formula; space group; case; theory; lattice thermal conductivity at a grain size of 100 nm [W/m-K]
Y6Ca2SrO12; P-6; temperature: 300 K; ML-r2SCAN; 2.3
Rb2CdPb; Cmcm; at 300 K; ML-r2SCAN; 0.41
GdOBr; P4/nmm; at 300 K; ML-r2SCAN; 5
niobium oxide trichloride; P-42_1m; temperature: 300 K; ML-r2SCAN+rVV10; 2.4
YBa4SbO8; Cmmm; temperature: 300 K; ML-r2SCAN; 2.2
scandium orthoarsenate; P2_1/c; temperature: 300 K; ML-r2SCAN; 4
PdBa2OF6; Cc; temperature: 300 K; ML-r2SCAN; 1.0
LaLi6Sb3; R-3m; temperature: 300 K; ML-r2SCAN+rVV10; 1.7
SnCu2Sr3Ge3O18; P-4; temperature: 300 K; ML-r2SCAN; 1.3
Rh2Se3O12; Cc; temperature: 300 K; ML-r2SCAN; 1.2
Fe5TlZr2Te2O6F20; P-3m1; temperature: 300 K; ML-r2SCAN+U; 1.4
HfPtTeSe6; P2_1/m; temperature: 300 K; ML-r2SCAN+rVV10; 2.2
CsP2Se3; P-3m1; temperature: 300 K; ML-r2SCAN; 0.43
BaSO3; P21/m; at 300 K; ML-r2SCAN; 1.6
InK3Sb2O6; P-3m1; temperature: 300 K; ML-r2SCAN; 1.7
Y2NBr3; C2/m; temperature: 300 K; ML-r2SCAN; 2.0